Surrogate-model predictions

KTaO3(110) covered by Pt3Sn(111); surrogate r2SCAN+rVV10 (remark: this method failed a lab check: a work of adhesion's change between two substrates); interfacial cleavage energy: 0.72 J/m²